BaN5NbTh2 (#71) / ML-r2SCAN / me* 0.53 mₑ
O22Re2W5 (#5) / ML-r²SCAN+U / me* 2.74 mₑ
ordered Rb0.25Li0.75PaO3 (#2) / ML-r2SCAN / me* 22.4 mₑ
Ba4La2O12SbW (#12) / ML-r2SCAN / me* 1.61 mₑ
K2Zn3F8 (C2/m) / ML-r2SCAN / me* 0.56 mₑ
C15H13BrO3S (#4) / ML-r²SCAN+rVV10 / me* 7.5 mₑ
ClCrLaO4 (#4) / ML-r²SCAN+U / me* 7.1 mₑ
IP4Se4Si (#64) / ML-r²SCAN+rVV10 / me* 1.45 mₑ
BaBiO(BO3) (Pnma) / ML-r²SCAN+rVV10 / me* 1.09 mₑ
Al2O6SrTi (#15) / ML-r2SCAN / me* 13.8 mₑ
Cl4CsTb (#13) / ML-r²SCAN+rVV10 / me* 2.08 mₑ
CuIO2Ra2 (#11) / ML-r²SCAN+rVV10 / me* 0.73 mₑ